A machine-learned model estimated all of the following values to approximate the stated functional; they are not calculations or measurements. Some random noise has been added.

ML-predicted r²SCAN+rVV10 | Pt (111) on corundum-type Al2O3 (0001) with an amount of F equivalent to 0.54 ML trapped beneath the film (remark: this method failed a lab check: a work of adhesion's change between two substrates) | relaxed work of adhesion | 2.03 J/m^2
Entry for Ni (111) on LaInO3 (100) with 5.3 atoms of Zr per square nanometre where the two meet (remark: this method failed a lab check: a work of adhesion's change between two substrates): ML-predicted r²SCAN+rVV10 relaxed work of adhesion = 2.5 J/m^2.
Evaluating the work of separation for the Ta (110)/AlF3 (01-12) stack with F impurities at 1.2e15 cm⁻² between the layers (remark: this method failed a lab check: a work of adhesion's change between two substrates) with ML-predicted r²SCAN+rVV10 gives 1.02 J/m^2.
In the case of LiNbO3 (11-20) coated with Rh (001), with an amount of F equivalent to 0.45 ML at the boundary (remark: this method failed a lab check: a work of adhesion's change between two substrates), the relaxed separation work (lower of the values for leaving the impurity on the film or on the substrate) from ML-predicted r²SCAN+rVV10 is about 2.1 J/m^2.
Within ML-predicted DFT-r2SCAN, the relaxed separation work (lower of the values for leaving the impurity on the film or on the substrate) for an interface holding 9.9 atoms of H per square nanometre between TiN (001) and YF3 (010) (remark: not checked against measurements) comes to 0.3 J/m^2.
Question: For a layer of Ti (0001) on a substrate of CaF2 (111) with 5.6 atoms/nm² of N sandwiched between them (remark: this method failed a lab check: a work of adhesion's change between two substrates), what is the work of adhesion (energy per area to part the interface into relaxed surfaces, leaving the impurity where the energy is lower) in ML-predicted r²SCAN+rVV10? Answer: 1.16 J/m^2.
Q: What is the ML-predicted r²SCAN+rVV10 work of separation for the Ag (001)/Mo2C (111) interface after the addition of Cr impurities at 7.1e14 cm⁻² (remark: this method has passed no lab check, and failed one on pairs that react)? A: 2.7 J/m^2.
In ML-predicted DFT-r2SCAN, the relaxed film-substrate work of separation associated with ReB2 (11-20) covered first with 1.3e15 N atoms per square centimetre and then with Sn (100) (remark: not checked against measurements) is 0.85 J/m^2.
Modelling Au (111) on zinc blende-type SiC (110) with 2.1 Si atoms per square nanometre trapped beneath the film (remark: not checked against measurements) with ML-predicted DFT-r2SCAN, one finds that the relaxed interfacial work of separation is 2.0 J/m^2.
The ML-predicted r²SCAN+rVV10 functional places the interfacial work of separation (both surfaces relaxed, impurity retained by the one that binds it more strongly) for the interface between Ca (111) and Sc2O3 (110) containing B at a coverage of 1.45 ML (remark: this method failed a lab check: a work of adhesion's change between two substrates) at 1.1 J/m^2.
